Crystal; Space group; Theory; Remark; Result
Sr2YTa3SnO7; C2/m, No. 12; ML-r2SCAN; without LO-TO splitting; highest Γ-point phonon frequency 674 cm-1
amorphous FeNOH (atomic ratio Fe:N:O:H = 16:28:10:46, mass density 2.318 g cm⁻³); -; ML-r2SCAN; a learned potential made the glass; total dielectric constant (electronic + ionic) 10
KGaH3(11-1) surface; P2_1/c, No. 14; ML-r2SCAN; -; E_vac − E_VBM 4.9 eV
Y3Ca deposited on Al2O3, interfacial oxygen 7 nm⁻²; -; ML-r2SCAN; "a learned potential made the glass; this method failed a lab check"; Φ_m,eff 3.1 eV